ML estimates for real and hypothetical materials (not first-principles results).

ML-r2SCAN+U+rVV10 run on C4H9Li2WNO9 in C2/m finished: conduction-band density-of-states effective mass = 11.1 m₀
ML-r2SCAN+rVV10 run on MgCdSe2 in Cm finished: conduction-band density-of-states effective mass = 0.174 m₀
ML-r2SCAN+rVV10 run on KBiAs2S7 in P21/c finished: conduction-band density-of-states effective mass = 2.09 m₀
ML-r2SCAN+rVV10 run on Na7TaAs4 in Pmn21 finished: conduction-band density-of-states effective mass = 3.6 m₀